Estimated by a model fitted to DFT

{"compound": "rutile germanium(IV) oxide", "space_group": "P4₂/mnm", "system": "complex of Cr in an interstitial position and H in an interstitial position", "method": "estimated DFT-HSE06", "remark": "shallow levels aren't counted", "(+4/+3) CTL above the VBM [eV]": 0.84}
{"compound": "β-trisilicon tetranitride", "space_group": "P6₃/m", "system": "Ptᵢ migration, charge state +2", "method": "surrogate DFT-r2SCAN", "migration barrier [eV]": 0.65}
{"compound": "monoclinic zirconium(IV) oxide", "system": "complex of a Cl atom occupying an O lattice site and C in an interstitial position", "method": "surrogate DFT-HSE06", "association energy ((Cl_O–Cᵢ)[-1] formed from Cl_O[+1] + Cᵢ[-2], isolated defects minus complex) [eV]": 0.79}
{"compound": "alpha-quartz SiO2", "space_group": "P3221", "system": "vacancy of Si next to interstitial Cu", "method": "ML-predicted DFT-HSE06", "association energy ((V_Si–Cuᵢ)[0] formed from V_Si[-1] + Cuᵢ[+1], isolated defects minus complex) [eV]": 4.48}
{"compound": "wurtzite gallium mononitride", "space_group": "P6₃mc", "system": "complex of a Mg atom occupying a Ga lattice site and an Y atom occupying a Ga lattice site", "method": "estimated DFT-HSE06", "association energy ((Mg_Ga–Y_Ga)[0] formed from Mg_Ga[0] + Y_Ga[0], isolated defects minus complex) [eV]": 0.08}
{"compound": "ordered crystalline indium gallium zinc oxide", "space_group": "P2/m", "system": "Reᵢ migration, charge state +3", "method": "surrogate DFT-HSE06", "migration barrier [eV]": 1.54}
{"compound": "4H-SiC", "space_group": "P63mc", "system": "Ga on C's site next to S on C's site", "method": "ML-estimated DFT-HSE06", "association energy ((Ga_C–S_C)[-1] formed from Ga_C[-1] + S_C[0], isolated defects minus complex) [eV]": 0.25}
{"compound": "rutile titanium(IV) oxide", "system": "complex of a Ge atom occupying a Ti lattice site and a P atom occupying a Ti lattice site", "method": "ML-DFT-HSE06", "association energy (neutral defects, isolated defects minus complex) [eV]": 0.01}
{"compound": "wurtzite zinc monoxide", "space_group": "P6₃mc", "system": "complex of a Sr atom occupying a Zn lattice site and a native Zn interstitial", "method": "ML-DFT-HSE06", "association energy (neutral defects, isolated defects minus complex) [eV]": 0.38}
{"compound": "wurtzite beryllium monoxide", "space_group": "P6₃mc", "system": "interstitial vanadium diffusion, charge state +2", "method": "ML-DFT-r2SCAN", "migration barrier [eV]": 1.98}
{"compound": "bixbyite diindium trioxide", "space_group": "Ia3̄", "system": "Moᵢ migration, charge state +3", "method": "ML-estimated DFT-r2SCAN", "migration barrier [eV]": 1.76}
{"compound": "α-Al2O3", "space_group": "R-3c", "system": "Mo on Al's site next to Ti on Al's site", "method": "ML-estimated DFT-HSE06", "association energy ((Mo_Al–Ti_Al)[0] formed from Mo_Al[0] + Ti_Al[0], isolated defects minus complex) [eV]": 0.43}
{"compound": "monoclinic hafnium(IV) oxide", "space_group": "P2₁/c", "system": "complex of a Li atom occupying a Hf lattice site and Cu in an interstitial position", "method": "ML-DFT-HSE06", "association energy ((Li_Hf–Cuᵢ)[+1] formed from Li_Hf[-1] + Cuᵢ[+2], isolated defects minus complex) [eV]": 1.82}
{"compound": "Ge", "space_group": "Fd-3m", "system": "Ru migration by the vacancy mechanism, diamond-cubic, on Ge's site, paired with a vacancy of Ge, charge 0", "method": "estimated DFT-r2SCAN", "migration barrier [eV]": 1.61}
{"compound": "cubic gallium monoarsenide", "system": "complex of a Mn atom occupying a Ga lattice site and O in an interstitial position", "method": "estimated DFT-HSE06", "remark": "shallow levels aren't counted", "(+1/0) CTL below the CBM [eV]": 1.35}
{"compound": "hexagonal lanthanum sesquioxide", "system": "complex of a W atom occupying a La lattice site and a native O interstitial", "method": "ML-predicted DFT-HSE06", "association energy (Fermi energy at mid-gap, isolated defects minus complex) [eV]": 1.56}